| Compound | Theory | Interface dipole [eV] |
|---|---|---|
| orthorhombic Rb2P3(011) on cubic BaSnO3(100) | ML-r²SCAN+rVV10 | -1.52 |